Estimated by a model fitted to DFT

At the estimated HSE06 level, La replacing a Ga atom paired with a Zr atom occupying a Ga site in β-Ga2O3 (remark: shallow levels aren't counted) shows a +2/+1 level relative to the VBM of 0.32 eV. According to surrogate HSE06, the S_O-Zn_In complex in bixbyite In2O3 has an energy lowering upon pairing, S_O(0) + Zn_In(-1) → S_O–Zn_In(-1) of 0.66 eV.